1. sodium zinc orthosilicate in I-4: ML-r²SCAN bulk modulus B 81 GPa
2. La3AgGeTe7 in P63: ML-r2SCAN+rVV10 bulk modulus B 46 GPa
3. Ga2Ni4PuLa in P-6m2: ML-r²SCAN bulk modulus B 92 GPa
4. V3ScCe2Ge4 in P-4m2: ML-r²SCAN bulk modulus B 86 GPa
5. Zn4CuMn5 in P1: ML-r²SCAN bulk modulus B 94 GPa
6. Ir6GaY5 in Cmmm: ML-r²SCAN bulk modulus B 150 GPa
7. Sn2Ni2Sc7 in Imm2: ML-r²SCAN bulk modulus B 79 GPa
8. Co6MgY12 in Im-3: ML-r²SCAN bulk modulus B 48 GPa
9. CoAgP2O7 in P1: ML-r2SCAN+U bulk modulus B 89 GPa
10. HfTi2Al2 in P4/mbm: ML-r²SCAN bulk modulus B 114 GPa
11. PdReK8Cl4O7 in C2/m: ML-r2SCAN+rVV10 bulk modulus B 29 GPa
12. K6V2O5(AsO4)2 in C2/c: ML-r²SCAN bulk modulus B 36 GPa
13. NbFe5Zr2B2 in P4/mbm: ML-r²SCAN bulk modulus B 189 GPa
14. IrRuW6 in Pm-3: ML-r²SCAN bulk modulus B 327 GPa
15. GaPtRhCr in I-4m2: ML-r²SCAN bulk modulus B 203 GPa
16. Fe5O7F in R3m: ML-r2SCAN+U bulk modulus B 163 GPa